TiCu$_{3}$NiAu in #143 by ML-r2SCAN → plasma frequency 3.0 eV
Sr$_{2}$In$_{4}$AgAu$_{3}$ in #115 by ML-r2SCAN → plasma frequency 5.1 eV